Rough figures, taken from calculations and perturbed at random

approximate HSE06 gives a F atom occupying an O lattice site adjacent to the H interstitial in monoclinic hafnium dioxide a binding energy (positive if they attract) (F_O(+1) + H_i(-1) → F_O–H_i(0)) of 0.65 eV.
approximate HSE06 gives Ge on La's site next to interstitial O in hexagonal La2O3 (space group P-3m1) (remark: the host may rearrange around O_i(+2)) a binding energy (positive if they attract) (Ge_La(+1) + O_i(+2) → Ge_La–O_i(+3)) of -0.53 eV.